# Surrogate-model predictions

Calculations on KBaYMoO6 [F-43m] with ML-DFT (r2SCAN) yield a mean lattice thermal conductivity with one isotope of each element at 300 K by the Boltzmann equation in r2SCAN of 3.05 W/(m K).